Rough figures, taken from calculations and perturbed at random

monoclinic hafnia, yttrium-nitrogen pair (Y_Hf–N_O)
functional: approximate DFT-HSE06
binding energy (positive if they attract) (N_O(-1) + Y_Hf(-1) → N_O–Y_Hf(-2)): -0.26 eV

4H-SiC [P63mc], F on C's site next to P on Si's site
functional: approximate DFT-HSE06
binding energy (positive if they attract) (Fermi level at the conduction band's bottom): 1.44 eV